Estimates, from a fitted model

For each compound: ML-estimated Debye temperature θ_D [K]; ML-estimated bulk modulus B [GPa]; ML-estimated energy of formation [eV atom⁻¹]
CuIn₁.₉₉Ga₀.₀₁S₄ is 255 68 -0.65
Ni₀.₉₄Rh₀.₀₆Ge is 381 144 -0.32
ErGeS (space group Pnma, No. 62) is 317 88 -1.50
Zn₀.₀₉Ni₀.₉₁ is 439 183 -0.07
Cd₂Si₂Tb is 301 74 -0.35
TiSnRu₂ is 444 221 -0.65
SrHgSe2 is 175 39.6 -1.25
Cr₀.₄Fe₁.₆As is 335 134 -0.19
LaV₄As₁₂ is 383 110 -0.50
YCoGe₃ (space group Cmmm, No. 65) is 332 102 -0.57
Er₂Si₅Fe₃ is 444 145 -0.63
Ba₂O₇I₂ is 228 39.4 -1.63
SiTi₃ is 436 127 -0.52
ErInCu4 is 307 111 -0.31
Sr₂BiIrO₆ is 316 144 -1.96
VAg₂ is 256 110 0.16